Q: What does ML-r2SCAN+rVV10 give for tetragonal PbTiO₃(210)/c-BN(110) (remark: this method failed a lab check)?
A: The work of separation is 1.4 J/m².

Q: What does ML-r2SCAN+rVV10 give for C2/c Bi2Se3O10(100) on I41/amd BaCu2O2(001) (remark: this method failed a lab check)?
A: The work of separation is 0.8 J/m².

Q: What does ML-r2SCAN+rVV10 give for P21/c XeF3(11-1) on I-42m Cu2CdGeTe4(001) (remark: this method failed a lab check)?
A: The work of separation is 0.6 J/m².

Task: estimate the ML-r2SCAN+rVV10 result for Mg(0001)/AlInP₂(100) [zincblende (110)] (remark: this method failed a lab check).
Answer: work of separation 1.1 J/m²

Q: What does ML-r2SCAN+rVV10 give for TiN(100)/InBi(001) (remark: this method failed a lab check)?
A: The work of separation is 0.7 J/m².

Q: What does ML-r2SCAN+rVV10 give for Pnma TiSi(001) on P21/c MoO2(010) (remark: this method failed a lab check)?
A: The work of separation is 2.3 J/m².

Q: What does ML-r2SCAN+rVV10 give for IrGe(011)/Sb₂Te(0001) (remark: this method failed a lab check)?
A: The work of separation is 1.0 J/m².

Task: estimate the ML-r2SCAN+rVV10 result for P-6m2 MoP(10-10) on I4/mmm KrF2(112) (remark: this method failed a lab check).
Answer: work of separation 2.1 J/m²

Q: What does ML-r2SCAN+rVV10 give for Pm-3m Ba3SnO(110) on I4122 CdAs2(100) (remark: this method failed a lab check)?
A: The work of separation is 1.2 J/m².

Task: estimate the ML-r2SCAN+rVV10 result for LiF(100)/cubic GeTe(100) (remark: this method failed a lab check).
Answer: work of separation 0.3 J/m²

Task: estimate the ML-r2SCAN+rVV10 result for trigonal SiO₂(101̄1)/ZnIn₂Se₄(100) (remark: this method failed a lab check).
Answer: work of separation 1.4 J/m²

Q: What does ML-r2SCAN+rVV10 give for LaB₆(111)/LaMg₃(110) (remark: this method failed a lab check)?
A: The work of separation is 1.7 J/m².